Machine-learning estimates, not calculations

Crystal	Method	Remark	Ideal work of separation (W$_{sep}$) [J m-2]
Fd$\bar{3}$m Si(100) deposited on Fddd RuGa$_{2}$(111)	ML-predicted r2SCAN+rVV10	-	1.97
Fdd2 Au$_{2}$O$_{3}$(010) deposited on I4$_{1}$/amd TiO$_{2}$(101)	ML-predicted r2SCAN+rVV10	-	2.28
Im$\bar{3}$m W(111) deposited on F$\bar{4}$3m GaAs(111)B	ML-predicted r2SCAN+rVV10	this method failed a lab check: work of separation	3.25
R$\bar{3}$m Ba$_{3}$Nb$_{2}$O$_{8}$(01$\bar{1}$2) deposited on R$\bar{3}$m Ba$_{3}$As$_{2}$O$_{8}$(01$\bar{1}$2)	ML-predicted r2SCAN+rVV10	-	1.66
Fd-3m LaPt2(110) on Im-3m K(110)	ML-predicted r2SCAN+rVV10	-	0.87
P6$_{3}$/mmc Ti$_{2}$GaN(0001) deposited on P$\bar{3}$1m Ta$_{2}$N(0001)	ML-predicted r2SCAN+rVV10	-	6.37
Cmcm TaB(111) deposited on Pnma Ni$_{2}$Ge(100)	ML-predicted r2SCAN+rVV10	-	3.89
Fm-3m ErSb(100) on Pnma IrSi(101)	ML-predicted r2SCAN+rVV10	-	1.77